Surrogate-model predictions

We ran ML-r2SCAN+rVV10 on Pnma IrGe(011) on P63/mmc BaNiO3(10-10) (remark: this method failed a lab check: work of separation) and found that its work of separation is 1.3 J/m².